{"formula": "ZnCuC", "sg": "Ibam", "xc": "ML-r2SCAN", "largest atomic moment [μB]": 0.204}
{"formula": "GaNa₄K₂Sb₅Se₁₃", "sg": "Cmc2₁, no. 36", "xc": "ML-r²SCAN+rVV10 shifted to the HSE06 gap", "birefringence at 589 nm": 0.64}
{"formula": "Rb4VNiF12", "sg": "P1", "xc": "ML-r²SCAN+U and HSE06", "birefringence": 0.052}
{"formula": "Ca₂N₂Te", "sg": "C2/c, no. 15", "xc": "ML-r2SCAN", "cohesive energy [eV/atom]": 4.27}